Neural-network predictions for known or invented materials (not first-principles results)

With ML-r2SCAN+rVV10 with HSE06 band edges, we obtain for Ga2O3(0001) (corundum structure) covered by RuAl(110) an E_c − E_F at the interface of 1.34 eV.
With ML-r2SCAN+rVV10, we obtain for amorphous Ta53Ti31Ga16 oxide (remark: a learned potential made the glass) a Young's modulus (Y) of 96 GPa.